Estimates for ideal, clean interfaces

Within ML-r²SCAN+rVV10, ScGe (010) on a CuS (0001) substrate is found to have a work per unit area to separate the interface into two free surfaces of 2.17 J/m². I4/mmm XeF2(101) on I-43m Li3NbO4(110) was studied in ML-r²SCAN+rVV10, where its work per unit area to separate the interface into two free surfaces equals 0.7 J/m². Within ML-r²SCAN+rVV10, Ce (001) on MoB (112) (α-MoB structure) (remark: this method has passed no lab check, and failed one on pairs that react) is found to have a reversible work per unit area to separate the interface into two free surfaces of 3.42 J/m². Pm-3m HoRh(110) on R-3c RhF3(01-12) was studied in ML-r²SCAN+rVV10 (remark: this method failed a lab check: work of separation), where its work per unit area to separate the interface into two free surfaces equals 3.83 J/m². ScAlN2 (010) [wurtzite (10-10)] on a TbAsO4 (110) substrate was studied in ML-r²SCAN+rVV10, where its work per unit area to separate the interface into two free surfaces equals 1.97 J/m². Within ML-r²SCAN+rVV10, TiCoSb (100) on a Ba2SnO4 (001) substrate is found to have a work per unit area to separate the interface into two free surfaces of 1.29 J/m². Fm-3m ZrO2(110) on Fm-3m Li2S(110) was studied in ML-r²SCAN+rVV10, where its work per unit area to separate the interface into two free surfaces equals 1.01 J/m². Cu3Al (001) on a Li3PO4 (110) substrate was studied in ML-r²SCAN+rVV10 (remark: this method failed a lab check: work of separation), where its work per unit area to separate the interface into two free surfaces equals 0.67 J/m².